Surrogate-model predictions

1. quartz-type GeO2, complex of Nb on the Ge site and a H_i interstitial: ML-HSE06 binding energy (positive if they attract) (Fermi level at the host's own trapped hole's level) -0.56 eV
2. InGaZnO4 (P2/m), migration of interstitial Ca, ordered crystalline, charge +2: ML-predicted HSE06 diffusion barrier 1.04 eV
3. 4H-SiC, complex of substitutional F on the Si sublattice and a C vacancy: estimated HSE06 (remark: shallow levels aren't counted) +3/+2 ionization level above the VBM 0.43 eV
4. α-quartz SiO2, Li replacing a Si atom paired with a Sn atom occupying a Si site: estimated HSE06 binding energy (Fermi level at the conduction band's bottom) -1.17 eV
5. Al2O3 (R-3c), vacancy-mediated Te diffusion, corundum, on O's site, paired with a vacancy of O, charge +2: ML-predicted r2SCAN activation energy for migration 3.4 eV
6. MgO (Fm-3m), complex of the Cd-on-Mg substitution and the P_Mg substitutional defect at nearest-neighbour separation: ML-predicted HSE06 fixed-charge binding energy (q = +1) 0.37 eV
7. bulk 2H-WSe2, Mo on W's site next to Sn on W's site: ML-predicted HSE06 energy lowering upon pairing, Mo_W(0) + Sn_W(-1) → Mo_W–Sn_W(-1) -0.16 eV
8. β-Si3N4, Be_Si-P_Si complex: surrogate HSE06 E_B (neutral) 5.06 eV
9. zinc-blende GaSb, interstitial Ta carrying total charge +1: surrogate HSE06 migration barrier 1.43 eV
10. h-BN, complex of Re at a B site and W replacing a B atom: ML-predicted HSE06 pair binding energy for a Fermi level at the valence band's top -3.03 eV
11. diamond-cubic Ge (Fd-3m), Ti on Ge's site next to interstitial H: ML-estimated HSE06 (remark: shallow levels aren't counted) location of ε(+1/-1) above the valence band edge 0.36 eV
12. diamond cubic Si (Fd-3m), nearest-neighbor pair of a Fe atom at an interstitial site and interstitial Fe: surrogate HSE06 binding energy with pair and constituents neutral 0.35 eV